Neural-network predictions (not first-principles results).

ML-r2SCAN+rVV10 with HSE06 band edges gives Au(001) on LaGaO3(100) (orthorhombic perovskite structure) an n-type Schottky barrier of 2.49 eV.